Output of a DFT surrogate for real and hypothetical materials (not simulated directly):

ML-r2SCAN and PBEsol run on copper vanadium oxide Cu5V2O10 in P21/c, No. 14 finished: electronic permittivity = 7.08
ML-r2SCAN run on barium zinc gold selenide Ba3ZnAu8Se16 in Fd-3m, No. 227 finished: electronic permittivity = 10.3
ML-HSE06, on the structure from r2SCAN+U run on vanadium aluminum oxide V2AlO4 in Fd-3m, No. 227 finished: electronic permittivity = 4.96
ML-HSE06 run on BaCu4O5 in Pmma finished: electronic permittivity = 4.68
ML-r2SCAN run on PbC2NH8P2Br in P1, No. 1 finished: electronic permittivity by r2SCAN = 4.17
ML-r2SCAN and r2SCAN+rVV10 run on cesium lutetium chloride Cs3Lu2Cl9 in R-3c, No. 167 finished: electronic permittivity = 2.82
ML-r2SCAN run on BaGdY2Sc3O10 in P-1, No. 2 finished: electronic permittivity by r2SCAN = 4.28
ML-r2SCAN run on bismuth palladium selenide Bi12PdSe20 in P-1, No. 2 finished: electronic permittivity = 17.9
ML-r2SCAN run on PdO2 in Fd-3m finished: electronic permittivity by r2SCAN = 7.82
ML-r2SCAN run on strontium magnesium bismuth oxide Sr3MgBi8O16 in C2/m, No. 12 finished: electronic permittivity = 4.82
ML-r2SCAN run on Ca2GeO4 in Imma finished: electronic permittivity by r2SCAN = 3.37
ML-r2SCAN run on CdAl4O7 in C2/c finished: electronic permittivity = 2.89
ML-r2SCAN run on ZnGa2GeN4 in Pc finished: electronic permittivity by r2SCAN = 5.51
ML-HSE06 run on HgY2Si2O7F2 in P-1, No. 2 finished: electronic permittivity = 3.15
ML-r2SCANh run on MgGa6Al5Ta3O24 in Cm finished: electronic permittivity = 3.79
ML-HSE06 run on Sr2CaHf3Cr3O18 in P-31c finished: electronic permittivity = 3.46